Neural-network predictions for materials that may not exist (not first-principles results).

We ran ML-r2SCAN+rVV10 on H16C8N4O5F4 in P-1 and found that its E_form is -0.73 eV per atom.

We ran ML-r2SCAN+rVV10 on Ca2ZnN in #62 and found that its E_form is -0.68 eV per atom.

When BeCuP in #189 is calculated with ML-GGA-PBEsol, the E_form is -0.16 eV per atom.

We ran ML-r2SCAN+rVV10 on Sr2ScAl3S8 in #62 and found that its E_form is -1.83 eV per atom.

When Ba11Y5Bi10Sb2 in #8 is calculated with ML-r2SCAN+rVV10, the E_form is -1.16 eV per atom.

When KPrP4O12 in #4 is calculated with ML-r²SCAN, the E_form is -2.66 eV per atom.

We ran ML-r²SCAN on La2RuRh3Ge4 in #115 and found that its E_form is -0.92 eV per atom.

When Sr3MgSe in #185 is calculated with ML-r²SCAN, the E_form is -0.86 eV per atom.

When C12H12MgN4B5Cr in #2 is calculated with ML-r2SCAN+rVV10, the E_form is -0.19 eV per atom.

We ran ML-r2SCAN+rVV10 on Nd4Mg2SnGeO12 in #14 and found that its E_form is -3.12 eV per atom.

When Ca3Ge2O7 in #11 is calculated with ML-r2SCAN+rVV10, the E_form is -2.70 eV per atom.

When Ra2GdNpO6 in #225 is calculated with ML-r²SCAN, the E_form is -3.34 eV per atom.

When BaPd4In2 in #140 is calculated with ML-r²SCAN, the E_form is -0.61 eV per atom.

We ran ML-r2SCAN+U on IrSe4O10 in #30 and found that its E_form is -0.78 eV per atom.

We ran ML-r2SCAN+U on Tl2NiCl4 in P-1 and found that its E_form is -1.08 eV per atom.

When SrAuO3 in P2 is calculated with ML-r2SCAN+U, the E_form is -1.43 eV per atom.